Surrogate-model predictions

According to ML-predicted HSE06, K on C's site next to interstitial Ni in 4H-SiC has a fixed-charge binding energy for K_C(-3) + Ni_i(0) → K_C–Ni_i(-3) of 0.97 eV.